Surrogate-model predictions

monoclinic HfO2, nearest-neighbour pair of Na at an interstitial site and substitutional C on the O site by estimated HSE06 -> binding energy for E_F pinned at the host's own trapped hole's level -1 eV
In0.5Ga0.5As, with In and Ga in alternate (001) planes (the real alloy is mostly random), nearest-neighbour pair of the Ge-on-Ga substitution and substitutional Cd on the Ga site by ML-HSE06 -> binding energy for E_F pinned at the valence band's top 0.28 eV
wurtzite AlN, single Al atom replacing N directly beside Hf occupying one Al site by ML-estimated HSE06 -> binding energy of the complex formed via Al_N(-2) + Hf_Al(0) → Al_N–Hf_Al(-2) 1.52 eV
diamond, nearest-neighbour configuration of Ga occupying one C site and an interstitial Cu atom by ML-HSE06 -> binding energy (attraction positive) for Ga_C(0) + Cu_i(+1) → Ga_C–Cu_i(+1) 1.06 eV